# A fitted model's guesses for known or invented materials (not first-principles results)

* a-Ge17Sb14Se69: ML-HSE06 (remark: a learned potential made the glass) estimated gap without tail states 2.14 eV